Output of a DFT surrogate (not first-principles results).

Task: estimate the ML-r2SCAN with HSE06 band edges result for a native fluorine interstitial (F_{i}) in LiAuF4 (#15) (at the allowed chemical potentials that minimize its formation energy) (remark: further charges may be stable).
Answer: formation energy (E_F = E_g/2) 1.75 eV

Q: What does ML-r2SCAN give for Sr2La4In3Ge4Ir10 (#115)?
A: The formation energy per atom is -0.69 eV atom⁻¹.

Task: estimate the ML-r2SCAN result for a-ZrAlHfOx (Zr:Al:Hf = 53:41:6) (remark: a learned potential made the glass).
Answer: low-frequency dielectric constant 17.5

Task: estimate the ML-HSE06 with spin–orbit coupling result for the ZnSe1−xTex (x = 0.0625)/Si1−xGex (x = 0.75) interface, coherently strained to (110)-oriented Si (remark: this method failed a lab check).
Answer: conduction band lineup (Si0.25Ge0.75 measured from ZnSe0.9375Te0.0625) -0.16 eV